Predictions of a model fitted to DFT for real and hypothetical materials

We ran ML-r2SCAN on Mg3ZrSn (C2/m) and found that its optical dielectric constant (real part, 633 nm) is 2.6.